# Approximate values from a learned model for materials that may not exist

compound  symmetry  functional  remark  result
YMn4GeC2  P-6m2, No. 187  ML-r²SCAN  -  states at Fermi level 0.376 per eV per atom
Pt2Ga3ZnLiBa3  Fmmm, No. 69  ML-r²SCAN  -  interband ε2 (1.5 eV) 19.2
Sr3Mo14F30 (strontium molybdenum fluoride)  P1, No. 1  ML-r²SCAN+U  -  volume 15.1 Å³ per atom
Sn7Li2H8NO8  Pc, No. 7  ML-r²SCAN+rVV10 and r²SCAN  -  strongest infrared line's intensity 3299 km/mol
La5Ti2Pd2Se (lanthanum titanium palladium selenide)  P-4m2, No. 115  ML-r²SCAN  -  magnetic moment 0.001 μB per atom
Sr2CaZn3O6 (strontium calcium zinc oxide)  I-42d, No. 122  ML-r²SCAN + spin-orbit coupling  -  valence spin splitting 0.02 meV
TaV2Bi3O12 (tantalum vanadium bismuth oxide)  I4_1md, No. 109  ML-r²SCAN  -  lead of parallel spins over the best other order -5 meV per magnetic atom
Ba16Zn40Sn7Ge (barium zinc tin germanide)  F-43m, No. 216  ML-r²SCAN  probably metallic, and in good metals electrons carry most of the heat  minimum lattice thermal conductivity 0.489 W/(m K)
Ba2InZn3Ge4 (barium indium zinc germanide)  P-4m2, No. 115  ML-r²SCAN  -  resistivity times mean free path 26.9 ×10⁻¹⁶ Ω m²
CsMnS3  Pnma  ML-HSE  -  reflectance below the gap 0.155
SrZnNiF6 (strontium zinc nickel fluoride)  P4_2nm, No. 102  ML-r²SCAN+U and HSE06  -  highest polar longitudinal frequency 521 cm-1
BaCr2B2 (barium chromium boride)  I4/mmm, No. 139  ML-r²SCAN  -  elastic constant (C12) 43 GPa